Compound; Space group; Theory; Remark; Predicted E_gap [eV]
Ra₂MgTeO₆; Fm3̄m; ML-HSE06; -; 3.62
Ba₂MgTi₃O₉; Cmm2; ML-DD-r²SCANH with spin-orbit coupling; -; 4.33
Sn6Se; Pmma; ML-HSE06; -; 0.00
BaSe; P2₁3; ML-DD-r²SCANH with spin-orbit coupling; -; 3.46
NdBiGa₂O₆; P222₁; ML-HSE06; 4f levels left out; 4.45
V₂Co₃Rh₃Se₈; P1̄; ML-GW (G₀W₀@r²SCAN); -; 0.48
Na₂RaP₂; I4/mmm; ML-DD-r²SCANH with spin-orbit coupling; -; 1.22
Ba₂V₃O₂Se₂; I4/mmm; ML-HSE06; -; 0.00
Si6Ge3Bi; R3m; ML-HSE06+D3; -; 0.00
BaGd₂Se₄; R3c; ML-HSEsol; -; 2.40
Si₅Te₃Se₃O₄; Pnc2; ML-HSE06; -; 2.21
CsEuZn₆BiAs₄; P4/nmm; ML-HSE06; -; 0.07
InZnVF6; P312; ML-HSE06; -; 3.09
Na5AlO4; P21/m; ML-HSEsol; -; 4.09
Ba5Ge3F; I4/mcm; ML-HSE06; -; 0.00
CsRbCdSiSe₄; I222; ML-HSE06; -; 3.35
ZrSc₃In₃Si₆Ge₂; P4̄m2; ML-HSE06; -; 0.00
Rb₇CaFe₇O₁₈; P2₁; ML-HSE06; -; 2.27
Li3LaI6; C2/m; ML-HSE06; -; 4.03
Ba₁₄Mg₁₄TeP₁₄Se₂S₇; I4/mmm; ML-HSE06; -; 1.28
Ca₃SnS₂(PS₄)₂; P2₁/c; ML-HSE06; -; 2.81
Rb₂Sn₃O₇; Pnma; ML-HSE06; -; 3.50
KMg₂(BF₄)F₄; C2/m; ML-HSE06; -; 9.17
Cd₈SbAsP₂I₄; Pm; ML-HSE06; -; 1.62